Approximate values from a learned model for known or invented materials (not first-principles results)

Y3MgReIrRh2 (P-31m); ML-DFT-r2SCAN; ε2^inter(0.5 eV): 60
YPdCuSi₂ (I4̄m2, no. 119); ML-DFT-r2SCAN; ε2^inter(0.5 eV): 22.8
Cu₂AuF₈ (P1̄, no. 2); ML-r²SCAN+U; ε2^inter(0.5 eV): 2.59
InRh2Si2 (I4/mmm); ML-DFT-r2SCAN; ε2^inter(0.5 eV): 40.8
V3Ag7F7 (R-3c); ML-DFT-r2SCAN; ε2^inter(0.5 eV): 16.1
Sn4PtZn2Al (R-3m); ML-DFT-r2SCAN; ε2^inter(0.5 eV): 86
ScPt₂CuGe₂ (Cmmm, no. 65); ML-DFT-r2SCAN; ε2^inter(0.5 eV): 50
ThCu (Pbcm, no. 57); ML-DFT-r2SCAN; ε2^inter(0.5 eV): 103
Ag₁₂SiZn₃ (P6̄2m, no. 189); ML-DFT-r2SCAN; ε2^inter(0.5 eV): 117
CrV₂Sb (P4₂/mmc, no. 131); ML-DFT-r2SCAN; ε2^inter(0.5 eV): 61
CaIr₂Ga₂ (I4₁md, no. 109); ML-DFT-r2SCAN; ε2^inter(0.5 eV): 52
PtMnPd (P63/mmc); ML-DFT-r2SCAN; ε2^inter(0.5 eV): 52